formula & functional & remark & work of separation per unit area [J/m²] \\
\hline
Fm-3m YSe(100) on P-3m1 HfS2(0001) & ML-r2SCAN+rVV10 & this method failed a lab check & 1.1 \\
P63/mmc Zr2N2S (0001) on top of I41/amd HfSiO4 (110), fit 2 & ML-r2SCAN+rVV10 & this method failed a lab check & 1.2 \\
Pm-3m BaMoO3(110) on Fd-3m PrMg2(111) & ML-r2SCAN+rVV10 & this method failed a lab check & 2.0 \\
P-1 HfZrO4(001) [baddeleyite (001)] on C2/c GdNbO4(110) & ML-r2SCAN+rVV10 & this method failed a lab check & 1.8 \\
P-4m2 Ga2AsP (100) [zincblende (110)] on top of Fm-3m HfN (100) & ML-r2SCAN+rVV10 & this method failed a lab check & 1.6 \\
Pa-3 SrN2O6 (100) on top of Cmc21 Bi2SiO5 (100) & ML-r2SCAN+rVV10 & this method failed a lab check & 0.7 \\
Fm-3m NdSe (100) on top of Fm-3m Ca (110) & ML-r2SCAN+rVV10 & this method failed a lab check & 0.9 \\
P63/mmc Mo2GaC (10-10) on top of Pm-3m BaMoO3 (100) & ML-r2SCAN+rVV10 & this method failed a lab check & 1.6 \\
Pnnm RuSb2 (010) on top of C2/c ZnSiO3 (100) & ML-r2SCAN+rVV10 & this method failed a lab check & 0.8 \\
Fddd Ag2SO4(011) on Pcca BiGaO3(001) & ML-r2SCAN+rVV10 & this method failed a lab check & 1.0 \\
P3121 GaAsO4 (01-12) on top of Fm-3m Pt (111) & ML-r2SCAN+rVV10 & this method failed a lab check & 1.5 \\
R-3m Bi2Te2S (0001) on top of R-3c Ga2O3 (0001) & ML-r2SCAN+rVV10 & this method failed a lab check & 0.4 \\
I4/mmm VNi3(001) on Fm-3m MgO(100) & ML-r2SCAN+rVV10 & this method failed a lab check & 1.3 \\
P63/mmc Nb2GaC(0001) on Fm-3m Cu(100) & ML-r2SCAN+rVV10 & this method failed a lab check & 4.3 \\
Aem2 Bi2TeO5 (100) on top of P-3m1 CaMg2Bi2 (0001) & ML-r2SCAN+rVV10 & this method failed a lab check & 0.8 \\
Pm-3m NdCd (110) on top of Fddd Sc2Se3 (001) & ML-r2SCAN+rVV10 & this method failed a lab check & 1.4 \\
Pm-3m PrHg (110) on top of R-3m Bi2Se3 (0001) & ML-r2SCAN+rVV10 & this method failed a lab check & 1.6 \\
P4/mmm TiAlN2 (110) [rock salt (100)] on top of Fd-3m YNi2 (100) & ML-r2SCAN+rVV10 & this method failed a lab check & 2.5 \\
R-3m As (0001) on top of C2/c Pd5B2 (11-1) & ML-r2SCAN+rVV10 & this method failed a lab check & 1.7 \\
Fm-3m Pt (110) on top of P-3m1 MgO2H2 (0001) & ML-r2SCAN+rVV10 & this method failed a lab check & 0.7 \\
I4/mmm In (101) on top of Pm-3m YMg (100), fit 4 & ML-r2SCAN+rVV10 & this method failed a lab check & 2.3 \\
P63/mmc TaS2 (0001) on top of Pnnm Zr2Se (100) & ML-r2SCAN+rVV10 & this method failed a lab check & 2.1 \\
R3m MoS2 (0001) on top of R-3m SrCN2 (11-20) & ML-r2SCAN+rVV10 & this method failed a lab check & 0.3 \\
P-3m1 TiSe2(0001) on Pnnm RuP2(001) & ML-r2SCAN+rVV10 & this method failed a lab check & 1.0 \\